{"formula": "tetragonal SnMnSr₂O₆", "sg": "P4/mmm", "xc": "ML-r2SCAN+U+rVV10", "electron effective mass m* [m_0]": 0.39}
{"formula": "Zn2GeON2", "sg": "P63mc", "xc": "ML-r2SCAN", "electron effective mass m* [m_0]": 0.198}
{"formula": "CuMn2(PO4)2", "sg": "P-1", "xc": "ML-r2SCAN+U", "electron effective mass m* [m_0]": 7.9}
{"formula": "NaPt2AsO6", "sg": "R3", "xc": "ML-r2SCAN+U", "electron effective mass m* [m_0]": 1.66}
{"formula": "orthorhombic TiSr₃O₆", "sg": "Cmc2₁", "xc": "ML-r2SCAN+U", "electron effective mass m* [m_0]": 4.1}
{"formula": "Ge2SbAs3", "sg": "Pmc21", "xc": "ML-r2SCAN+rVV10", "electron effective mass m* [m_0]": 0.28}
{"formula": "Bi2Cr4O15", "sg": "C2", "xc": "ML-r2SCAN+rVV10", "electron effective mass m* [m_0]": 4.8}
{"formula": "trigonal AgBiP₂Se₆", "sg": "P3̄1c", "xc": "ML-r2SCAN+rVV10", "electron effective mass m* [m_0]": 0.33}
{"formula": "monoclinic Bi₃SbTe₆", "sg": "P2₁/m", "xc": "ML-r2SCAN", "electron effective mass m* [m_0]": 0.29}
{"formula": "orthorhombic Sn₅VO₆F₃", "sg": "Pnn2", "xc": "ML-r2SCAN+rVV10", "electron effective mass m* [m_0]": 8.2}
{"formula": "KAlSnS4", "sg": "I-4", "xc": "ML-r2SCAN+rVV10", "electron effective mass m* [m_0]": 0.82}
{"formula": "monoclinic Li₈H₉F₂N₃O₄", "sg": "P2₁", "xc": "ML-r2SCAN+rVV10", "electron effective mass m* [m_0]": 0.80}
{"formula": "triclinic C₉H₃BCl₄F₂N₂", "sg": "P1̄", "xc": "ML-r2SCAN+rVV10", "electron effective mass m* [m_0]": 4.6}
{"formula": "AgTaO3", "sg": "Pm-3m", "case": "carriers: electrons", "xc": "ML-HSE06 with spin-orbit coupling where it matters, over all directions", "electron effective mass m* [m_0]": 0.39}
{"formula": "Ba3In2(AsO4)4", "sg": "P-1", "xc": "ML-r2SCAN", "electron effective mass m* [m_0]": 0.44}
{"formula": "rhombohedral H₃₆C₁₅N₁₄O₁₀", "sg": "R3m", "xc": "ML-r2SCAN+rVV10", "electron effective mass m* [m_0]": 7.9}
{"formula": "Ba5O4(OH)2", "sg": "P-3m1", "xc": "ML-r2SCAN+rVV10", "electron effective mass m* [m_0]": 0.87}
{"formula": "K3Rb3Ca2Cd2Br14", "sg": "I4/mmm", "xc": "ML-r2SCAN+rVV10", "electron effective mass m* [m_0]": 0.47}
{"formula": "trigonal Sr₃P₆O₆N₈", "sg": "P3̄", "xc": "ML-r2SCAN", "electron effective mass m* [m_0]": 0.83}
{"formula": "Rb2Tl3Ag3I4Cl4", "sg": "P-1", "xc": "ML-r2SCAN+rVV10", "electron effective mass m* [m_0]": 0.62}
{"formula": "tetragonal Cd₂ZnMg₆S₉", "sg": "I4̄m2", "xc": "ML-r2SCAN+rVV10", "electron effective mass m* [m_0]": 0.269}
{"formula": "orthorhombic FeY₃O₆", "sg": "Cmc2₁", "xc": "ML-r2SCAN+U", "electron effective mass m* [m_0]": 17.9}
{"formula": "triclinic Ga₇InAg₈O₁₆", "sg": "P1", "xc": "ML-HSE06 with spin-orbit coupling where it matters, over all directions", "electron effective mass m* [m_0]": 0.33}
{"formula": "monoclinic MoNdO₄Cl", "sg": "C2/m", "xc": "ML-r2SCAN", "electron effective mass m* [m_0]": 1.58}
{"formula": "monoclinic Al₂Te₂BrCl", "sg": "Cm", "xc": "ML-r2SCAN+rVV10", "electron effective mass m* [m_0]": 0.43}
{"formula": "TiO(CrO4)", "sg": "C2/c", "xc": "ML-r2SCAN", "electron effective mass m* [m_0]": 1.46}
{"formula": "TlTeOF3", "sg": "P21", "xc": "ML-r2SCAN", "electron effective mass m* [m_0]": 1.50}
{"formula": "La3Sc2Al3O12", "sg": "Ia-3d", "xc": "ML-r2SCAN", "electron effective mass m* [m_0]": 0.97}
{"formula": "CdZrO3", "sg": "Pna21", "xc": "ML-r2SCAN", "electron effective mass m* [m_0]": 0.41}
{"formula": "orthorhombic Si₂GeN₄", "sg": "Cmc2₁", "xc": "ML-HSE06 with spin-orbit coupling where it matters, over all directions", "electron effective mass m* [m_0]": 0.43}
{"formula": "Y2W3O12", "sg": "P21/c", "xc": "ML-r2SCAN+U", "electron effective mass m* [m_0]": 3.9}
{"formula": "PrZrCl7", "sg": "P3m1", "xc": "ML-r2SCAN+rVV10", "electron effective mass m* [m_0]": 4.2}